Surrogate-model predictions for materials that may not exist (not simulated directly):

Within ML-r2SCAN+rVV10, Na(110) on KBr(110) (rock salt structure) (remark: this method failed a lab check) is found to have a work of adhesion (capped at twice the metal surface energy) of 0.247 J/m2.

Ti(0001) on Nb2O5(110) (B-type pentoxide structure) was studied in ML-r2SCAN+rVV10 (remark: this method failed a lab check), where its work of adhesion (capped at twice the metal surface energy) equals 3.45 J/m2.

the V-terminated VB2(0001) (aluminium diboride structure)/CuPd(110) interface was studied in ML-r2SCAN+rVV10 (remark: this method failed a lab check), where its work of adhesion (capped at twice the metal surface energy) equals 3.87 J/m2.

the MgGa2O4(001) (spinel structure)/Sb(0001) interface was studied in ML-r2SCAN+rVV10 (remark: this method failed a lab check), where its work of adhesion (capped at twice the metal surface energy) equals 0.333 J/m2.

Within ML-r2SCAN+rVV10, the K-terminated KMgF3(001) (cubic perovskite structure)/Cu(111) interface (remark: this method failed a lab check) is found to have a work of adhesion (capped at twice the metal surface energy) of 0.322 J/m2.

the TiO2-terminated BaTiO3(001) (cubic perovskite structure)/RuAl(110) interface was studied in ML-r2SCAN+rVV10 (remark: this method failed a lab check), where its work of adhesion (capped at twice the metal surface energy) equals 1.93 J/m2.

the SrHfO3(001) (orthorhombic perovskite structure)/Ca(111) interface was studied in ML-r2SCAN+rVV10 (remark: this method failed a lab check), where its work of adhesion (capped at twice the metal surface energy) equals 1.12 J/m2.

Within ML-r2SCAN+rVV10, the LaPO4(001) (monazite structure)/Mo(110) interface (remark: this method failed a lab check) is found to have a work of adhesion (capped at twice the metal surface energy) of 1.17 J/m2.

the LiYF4(112) (scheelite structure)/Re(0001) interface was studied in ML-r2SCAN+rVV10 (remark: this method failed a lab check), where its work of adhesion (capped at twice the metal surface energy) equals 0.59 J/m2.

Within ML-r2SCAN+rVV10, the TiO2(001) (anatase structure)/Co(0001) interface (remark: this method failed a lab check) is found to have a work of adhesion (capped at twice the metal surface energy) of 1.47 J/m2.

the GeO2(0001) (quartz structure)/W(110) interface was studied in ML-r2SCAN+rVV10 (remark: this method failed a lab check), where its work of adhesion (capped at twice the metal surface energy) equals 0.92 J/m2.

the LiTaO3(11−20) (lithium niobate structure)/Na(110) interface was studied in ML-r2SCAN+rVV10 (remark: this method failed a lab check), where its work of adhesion (capped at twice the metal surface energy) equals 0.54 J/m2.

Within ML-r2SCAN+rVV10, Hf(0001) on BeAl2O4(101) (olivine structure) (remark: this method failed a lab check) is found to have a work of adhesion (capped at twice the metal surface energy) of 2.30 J/m2.

the YVO4(100) (zircon structure)/Al(001) interface was studied in ML-r2SCAN+rVV10 (remark: this method failed a lab check), where its work of adhesion (capped at twice the metal surface energy) equals 0.85 J/m2.

Within ML-r2SCAN+rVV10, the Ti-terminated Ti2SnC(0001) (211 MAX structure)/Ni(001) interface (remark: this method failed a lab check) is found to have a work of adhesion (capped at twice the metal surface energy) of 5.4 J/m2.

the Mo5Si3(101) (W5Si3 structure)/Ni(001) interface was studied in ML-r2SCAN+rVV10 (remark: this method failed a lab check), where its work of adhesion (capped at twice the metal surface energy) equals 4.63 J/m2.

the WSi2(001) (molybdenum disilicide structure)/Ir(001) interface was studied in ML-r2SCAN+rVV10 (remark: this method failed a lab check), where its work of adhesion (capped at twice the metal surface energy) equals 5.6 J/m2.

Within ML-r2SCAN+rVV10, the Sc2Si2O7(110) (thortveitite structure)/La(001) interface (remark: this method failed a lab check) is found to have a work of adhesion (capped at twice the metal surface energy) of 1.20 J/m2.

Within ML-r2SCAN+rVV10, the MgF2(110) (rutile structure)/CuAu(101) interface (remark: this method failed a lab check) is found to have a work of adhesion (capped at twice the metal surface energy) of 0.51 J/m2.

the B-terminated HfB2(0001) (aluminium diboride structure)/Ni(001) interface was studied in ML-r2SCAN+rVV10 (remark: this method failed a lab check), where its work of adhesion (capped at twice the metal surface energy) equals 5.6 J/m2.

the TiSi(210) (FeB structure)/Cu(001) interface was studied in ML-r2SCAN+rVV10 (remark: this method failed a lab check), where its work of adhesion (capped at twice the metal surface energy) equals 3.01 J/m2.

the B-terminated TiB2(0001) (aluminium diboride structure)/In(101) interface was studied in ML-r2SCAN+rVV10 (remark: this method failed a lab check), where its work of adhesion (capped at twice the metal surface energy) equals 1.03 J/m2.

Within ML-r2SCAN+rVV10, the SnO2(110) (rutile structure)/Zr(0001) interface (remark: this method failed a lab check) is found to have a work of adhesion (capped at twice the metal surface energy) of 3.56 J/m2.

Within ML-r2SCAN+rVV10, the Ga2O3(01−12) (corundum structure)/RuAl(110) interface (remark: this method failed a lab check) is found to have a work of adhesion (capped at twice the metal surface energy) of 1.99 J/m2.

Within ML-r2SCAN+rVV10, the Ti-terminated Ti5Si3(0001) (Mn5Si3 structure)/La(111) interface (remark: this method failed a lab check) is found to have a work of adhesion (capped at twice the metal surface energy) of 1.73 J/m2.

the TiSi2(111) (C49 structure)/Pt3Sn(111) interface was studied in ML-r2SCAN+rVV10 (remark: this method failed a lab check), where its work of adhesion (capped at twice the metal surface energy) equals 2.98 J/m2.

Within ML-r2SCAN+rVV10, the HfC(110) (rock salt structure)/CuPd(110) interface (remark: this method failed a lab check) is found to have a work of adhesion (capped at twice the metal surface energy) of 3.85 J/m2.

CuAu(101) on YVO4(100) (zircon structure) was studied in ML-r2SCAN+rVV10 (remark: this method failed a lab check), where its work of adhesion (capped at twice the metal surface energy) equals 0.65 J/m2.

Cd(0001) on Mo-ended Mo2B(001) (CuAl2 structure) was studied in ML-r2SCAN+rVV10 (remark: this method failed a lab check), where its work of adhesion (capped at twice the metal surface energy) equals 0.95 J/m2.

the W-terminated WC(0001) (tungsten carbide structure)/V(110) interface was studied in ML-r2SCAN+rVV10 (remark: this method failed a lab check), where its work of adhesion (capped at twice the metal surface energy) equals 5.7 J/m2.

Within ML-r2SCAN+rVV10, the YAlO3(100) (orthorhombic perovskite structure)/Mo(110) interface (remark: this method failed a lab check) is found to have a work of adhesion (capped at twice the metal surface energy) of 1.86 J/m2.

the Ta2O5(100) (B-type pentoxide structure)/TiAl(101) interface was studied in ML-r2SCAN+rVV10 (remark: this method failed a lab check), where its work of adhesion (capped at twice the metal surface energy) equals 1.82 J/m2.